Values estimated by a neural network for materials that may not exist

compound  symmetry  functional  work function [eV]
AlSi6 (001) surface  Pmm2  ML-r²SCAN  4.52
ScMg3Ag (011) surface  Pnma  ML-r²SCAN  3.48
Sr2Fe4CP3 (012) surface  Amm2  ML-GGA-PBEsol  3.58
KCu3Np3 (0001) surface  R-3  ML-r²SCAN  2.07